Predictions of a model fitted to DFT.

[ML-DFT (r2SCAN)] Mn2Mg16Ag (No. 160), single Ag ↔ Mg site swap, charge: 0: swap energy ΔE_swap for two nearby atoms = -0.22 eV
[ML-DFT (r2SCAN)] ZnCaO2 (Pna21), Zn and Ca on each other's sites, charge: 0: swap energy ΔE_swap for two nearby atoms = 0.38 eV
[ML-DFT (r2SCAN)] Tl7Hg2Ir6Pt3 (No. 148), single Tl ↔ Hg site swap, charge: 0: swap energy ΔE_swap for two nearby atoms = 0.15 eV
[ML-DFT (r2SCAN)] C15b Laves phase MgCu4Sn, single Mg ↔ Sn site swap, charge: 0: swap energy ΔE_swap for two nearby atoms = 0.80 eV
[ML-DFT (r2SCAN)] RuAu2 (Pnnm), Au and Ru on each other's sites, charge: 0: swap energy ΔE_swap for two nearby atoms = 0.51 eV
[ML-DFT (r2SCAN)] LiSb2(PO4)3 (No. 14), single Li ↔ Sb site swap, charge: 0: swap energy ΔE_swap for two nearby atoms = 1.29 eV
[ML-r²SCAN+rVV10] C14H8Co2N6O (No. 15), single N ↔ O site swap, charge: 0: swap energy ΔE_swap for two nearby atoms = 0.36 eV
[ML-DFT (r2SCAN)] Sr2BiScO6 (No. 14), single Bi ↔ Sc site swap, charge: 0: swap energy ΔE_swap for two nearby atoms = 1.11 eV
[ML-DFT (r2SCAN)] Sr10(AsO4)6(O2) (P-6), Sr and As on each other's sites, charge: 0: swap energy ΔE_swap for two nearby atoms = 4.93 eV
[ML-DFT (r2SCAN)] Mg2NF (No. 166), single F ↔ N site swap, charge: 0: swap energy ΔE_swap for two nearby atoms = 2.22 eV
[ML-DFT (r2SCAN)] ZrVB (I4/mmm), V and Zr on each other's sites, charge: 0: swap energy ΔE_swap for two nearby atoms = 1.91 eV
[ML-DFT (r2SCAN)] IrNb3S6 (No. 182), single S ↔ Ir site swap, charge: 0: swap energy ΔE_swap for two nearby atoms = 4.95 eV
[ML-DFT (r2SCAN)] Ni3Si (No. 194), single Ni ↔ Si site swap, charge: 0: swap energy ΔE_swap for two nearby atoms = 1.59 eV
[ML-DFT (r2SCAN)] GaGe2BiS7 (No. 11), single Ge ↔ Bi site swap, charge: 0: swap energy ΔE_swap for two nearby atoms = 1.63 eV
[ML-DFT (r2SCAN)] HfYN2 (No. 141), single Hf ↔ Y site swap, charge: 0: swap energy ΔE_swap for two nearby atoms = -0.07 eV
[ML-DFT (r2SCAN)] FeCo7 (Fm-3m), Co and Fe on each other's sites, charge: 0: swap energy ΔE_swap for two nearby atoms = -0.02 eV
[ML-DFT (r2SCAN)] Sr2Au3As (No. 44), single Au ↔ Sr site swap, charge: 0: swap energy ΔE_swap for two nearby atoms = 2.90 eV
[ML-DFT (r2SCAN)] InAl3O6 (No. 2), single Al ↔ In site swap, charge: 0: swap energy ΔE_swap for two nearby atoms = 0.15 eV
[ML-r²SCAN+rVV10] GeAsS (Pnna), As and Ge on each other's sites, charge: 0: swap energy ΔE_swap for two nearby atoms = 1.53 eV
[ML-DFT (r2SCAN)] HfO2 (No. 65), single Hf ↔ O site swap, charge: 0: swap energy ΔE_swap for two nearby atoms = 11.89 eV
[ML-r²SCAN+rVV10] Rb5CoO2Se (P4/mmm), Co and Se on each other's sites, charge: 0: swap energy ΔE_swap for two nearby atoms = 2.87 eV
[ML-DFT (r2SCAN)] SrMgPd2Ga4 (No. 8), single Ga ↔ Pd site swap, charge: 0: swap energy ΔE_swap for two nearby atoms = 0.51 eV
[ML-DFT (r2SCAN)] BaTm2ZnO5 (No. 62), single Zn ↔ Ba site swap, charge: 0: swap energy ΔE_swap for two nearby atoms = 3.51 eV
[ML-DFT (r2SCAN)] HfNiBC (P4/nmm), B and C on each other's sites, charge: 0: swap energy ΔE_swap for two nearby atoms = 0.82 eV
[ML-r²SCAN+rVV10] BiSbS3 (No. 10), single Bi ↔ Sb site swap, charge: 0: swap energy ΔE_swap for two nearby atoms = -0.11 eV
[ML-DFT (r2SCAN)] Ca2Ni5B4 (Fmmm), B and Ni on each other's sites, charge: 0: swap energy ΔE_swap for two nearby atoms = 1.79 eV
[ML-DFT (r2SCAN)] LaHoMn4Ni4 (No. 51), single Ni ↔ Mn site swap, charge: 0: swap energy ΔE_swap for two nearby atoms = 0.18 eV
[ML-r²SCAN+rVV10] Pd2NbSe6 (C2/m), Pd and Nb on each other's sites, charge: 0: swap energy ΔE_swap for two nearby atoms = 0.97 eV
[ML-r²SCAN+rVV10] AgZn2AlTe4 (No. 121), single Ag ↔ Zn site swap, charge: 0: swap energy ΔE_swap for two nearby atoms = 0.25 eV
[ML-DFT (r2SCAN)] LaNi3In6 (No. 59), single La ↔ Ni site swap, charge: 0: swap energy ΔE_swap for two nearby atoms = 3.09 eV
[ML-r²SCAN+rVV10] SiGaTe6 (No. 12), single Ga ↔ Si site swap, charge: 0: swap energy ΔE_swap for two nearby atoms = 0.23 eV
[ML-DFT (r2SCAN)] ScZrTi2Bi2 (I4mm), Sc and Ti on each other's sites, charge: 0: swap energy ΔE_swap for two nearby atoms = 0.23 eV